Rough figures, taken from calculations and perturbed at random

Q: What does approximate HSE06 give for Ca on Ga's site next to Li on Ga's site in wurtzite GaN?
A: The stabilization energy of the pair in Ca_Ga(-1) + Li_Ga(-2) → Ca_Ga–Li_Ga(-3) is -0.91 eV.

Task: estimate the approximate HSE06 result for Mg substituting for Hf next to a Cu atom at an interstitial site in m-HfO2.
Answer: transition level above valence band (0/-1) 3.14 eV

Q: What does approximate HSE06 give for a single Al atom replacing Zr paired with an empty O lattice site at nearest-neighbour distance in HfZrO4 (Pc) (an ordered alloy)?
A: The pair binding energy at total charge +2 is 1.09 eV.